Estimated by a model fitted to DFT

formula	theory	remark	result
Rh(001)/OsB2(110)	surrogate r2SCAN+rVV10	this method has passed no lab check, and failed one on pairs that react	interface separation energy 4.8 J m⁻²
I41/amd Mo2N(101) on Pnma Cr3C2(001)	surrogate r2SCAN+rVV10	-	work of separation per unit area 5.1 J m⁻²
R-3m SrNiF6(10-10) on P42/mnm MnF2(100)	surrogate r2SCAN+rVV10	-	work of separation per unit area 0.4 J m⁻²
P6422 TaSi2(0001) on Pmc21 ScAlN2(010) [wurtzite (10-10)]	surrogate r2SCAN+rVV10	this method failed a lab check: work of separation	work of separation per unit area 2.4 J m⁻²
YPt3(110)/ZnSe(110) stack	surrogate r2SCAN+rVV10	this method failed a lab check: work of separation	work of separation per unit area 1.8 J m⁻²
ScB12(110)/CaTiO3(100) stack	surrogate r2SCAN+rVV10	this method failed a lab check: work of separation	work of separation per unit area 2.6 J m⁻²
MgCu2(111)/LaCuOSe(101) stack	surrogate r2SCAN+rVV10	this method failed a lab check: work of separation	work of separation per unit area 1.4 J m⁻²
ZrSi2(021)/BaMoO3(110) stack	surrogate r2SCAN+rVV10	-	work of separation per unit area 1.5 J m⁻²
NdPt2(100)/CuTe(001) stack	surrogate r2SCAN+rVV10	-	work of separation per unit area 1.4 J m⁻²
Ti4O5(100)/Ag(100) stack	surrogate r2SCAN+rVV10	-	work of separation per unit area 1.6 J m⁻²
Sb(01-15)/Sb2Te3(0001) stack	surrogate r2SCAN+rVV10	this method failed a lab check: work of separation	work of separation per unit area 0.2 J m⁻²
Ti3AlN(100)/HgF2(100) stack	surrogate r2SCAN+rVV10	this method failed a lab check: work of separation	work of separation per unit area 3.9 J m⁻²